ML-r2SCAN meta-GGA gives monoclinic Ba₅Zn₅Ga₂ (space group C2/m, No. 12) a ρλ along the most favorable axis of 23.2 ×10⁻¹⁶ Ω m². ML-r2SCAN meta-GGA gives hexagonal Li₃Fe₂Pd₃Rh₂ (space group P6₃/mmc, No. 194) a ρλ along the most favorable axis of 15.9 ×10⁻¹⁶ Ω m². ML-r2SCAN meta-GGA gives CaY3Ru (space group P21/m) a ρλ along the most favorable axis of 26.6 ×10⁻¹⁶ Ω m². ML-r2SCAN meta-GGA predicts that rhombohedral PdAgO₂ (space group R3̄m, No. 166) has a ρλ along the most favorable axis of 16.2 ×10⁻¹⁶ Ω m². ML-r2SCAN meta-GGA predicts that tetragonal Pt₂NiSn (space group P4/mmm, No. 123) has a ρλ along the most favorable axis of 36.3 ×10⁻¹⁶ Ω m². ML-r2SCAN meta-GGA gives tetragonal Hf₅Pd₃ (space group P4/mmm, No. 123) a ρλ along the most favorable axis of 11.0 ×10⁻¹⁶ Ω m². ML-r2SCAN meta-GGA predicts that orthorhombic IrGeO (space group Imm2, No. 44) has a ρλ along the most favorable axis of 13.4 ×10⁻¹⁶ Ω m². ML-r2SCAN meta-GGA gives Sc3DyIr8 (space group P3m1) a ρλ along the most favorable axis of 19.0 ×10⁻¹⁶ Ω m².